README: all listed values are machine-learned estimates of what the stated method would give and should not be cited as calculations or measurements. Some random noise has been added.

The predicted relaxed separation work (lower of the values for leaving the impurity on the film or on the substrate) for the Bi(0001)-on-LaB6(111) (calcium hexaboride structure) interface carrying an amount of Cl equivalent to 1.71 ML (remark: not checked against measurements), using ML-predicted r2SCAN, is about 0.2 J/m².
With the ML-predicted r2SCAN+rVV10 functional, the work of separation after relaxation for a layer of Nb(110) on a substrate of rock salt-type TiN(110) with 3/4 ML of S sandwiched between them (remark: this method has passed no lab check, and failed one on pairs that react) works out to 2.1 J/m².
Note on the interface between Al(111) and B-ended aluminium diboride-type HfB2(0001) containing S at a coverage of 0.56 ML (remark: this method has passed no lab check, and failed one on pairs that react): relaxed work of separation (cost per unit area of detaching the film, with the impurity on the more favourable face) with ML-predicted r2SCAN+rVV10 is 1.54 J/m2.
Next is Nb(110) on rock salt-type MgO(001) with 5.7 atoms/nm² of H where the two meet (remark: not checked against measurements), where ML-predicted r2SCAN puts the relaxed adhesion energy (work per area to split the interface, minimized over which surface keeps the impurity) at 0.5 J/m2.
ML-predicted r2SCAN+rVV10 puts the work of separation (relaxed, with the impurity staying on whichever surface gives the lower energy) for the Nb(110)/TiO2-ended BaTiO3(001) (cubic perovskite structure) junction incorporating B at an areal density of 5.3 nm^-2 (remark: this method failed a lab check: a work of adhesion's change between two substrates) at 3.04 J/m2.
